Estimated by a model fitted to DFT

At the surrogate r2SCAN+rVV10 level, V(110) grown on In2Ge2O7(010) (remark: this method failed a lab check: work of separation) shows a work of separation of 3.1 J/m². According to surrogate r2SCAN+rVV10, TiSi2(021) [Cmcm] grown on CsAuCl3(001) (remark: this method failed a lab check: work of separation) has a work of separation of 0.3 J/m².